formula & method & barrier height Φ$_{Bn}$ [eV] \\
\hline
TiAl(101)/GaN(11$\bar{2}$0) & ML-r2SCAN+rVV10 with HSE06 band edges & 0.9 \\
Sn(100) on Hf-ended SrHfO3(010) (orthorhombic perovskite structure) & ML-r2SCAN+rVV10 with HSE06 band edges & 2.3 \\
Hf(0001)/YTaO$_{4}$(010) & ML-r2SCAN+rVV10 with HSE06 band edges & 1.1 \\
Ca(001) on YF3(001) (β-YF3 structure) & ML-r2SCAN+rVV10 with HSE06 band edges & 2.3 \\
Co(0001) on LaScO3(100) (orthorhombic perovskite structure) & ML-r2SCAN+rVV10 with HSE06 band edges & 2.2 \\
Al(111)/corundum-structured In$_{2}$O$_{3}$(0001) & ML-r2SCAN+rVV10 with HSE06 band edges & -0.7 \\
CuZn(110)/BP(110) & ML-r2SCAN+rVV10 with HSE06 band edges & 1.3 \\
AgMg(110)/LaPO$_{4}$(010) & ML-r2SCAN+rVV10 with HSE06 band edges & 2.6 \\
Pb(111)/BaO(110) & ML-r2SCAN+rVV10 with HSE06 band edges & 0.6 \\
Pb(001)/YOF(0001) & ML-r2SCAN+rVV10 with HSE06 band edges & 2.9 \\
La(111) on TiO2(110) (brookite structure) & ML-r2SCAN+rVV10 with HSE06 band edges & 0.3 \\
Ir(001)/Hf-terminated SrHfO$_{3}$(101) & ML-r2SCAN+rVV10 with HSE06 band edges & 3.1 \\
Rh(001)/SrF$_{2}$(111) & ML-r2SCAN+rVV10 with HSE06 band edges & 3.8 \\
Cd(0001)/Mg-terminated KMgF$_{3}$(001) & ML-r2SCAN+rVV10 with HSE06 band edges & 4.3 \\
Ga(010)/LaInO$_{3}$(100) & ML-r2SCAN+rVV10 with HSE06 band edges & 1.1 \\
RuAl(110) on Ta3N5(110) (pseudobrookite structure) & ML-r2SCAN+rVV10 with HSE06 band edges & 0.5 \\
NiAl(110) on MoO3(100) (molybdite structure) & ML-r2SCAN+rVV10 with HSE06 band edges & 0.3 \\
Os(0001)/BeAl$_{2}$O$_{4}$(101) & ML-r2SCAN+rVV10 with HSE06 band edges & 4.8 \\
Li(110)/quartz-structured SiO$_{2}$(0001) & ML-r2SCAN+rVV10 with HSE06 band edges & 1.0 \\
Sr(001)/YF$_{3}$(001) & ML-r2SCAN+rVV10 with HSE06 band edges & 2.2 \\
Re(0001) on Li3PO4(010) (lithiophosphate structure) & ML-r2SCAN+rVV10 with HSE06 band edges & 4.1 \\
Ta(110)/Zr-terminated CaZrO$_{3}$(010) & ML-r2SCAN+rVV10 with HSE06 band edges & 1.7 \\
Y(0001) on BaO-ended BaSnO3(001) (cubic perovskite structure) & ML-r2SCAN+rVV10 with HSE06 band edges & -0.7 \\
Pd(111) on Sc2O3(110) (bixbyite structure) & ML-r2SCAN+rVV10 with HSE06 band edges & 3.0 \\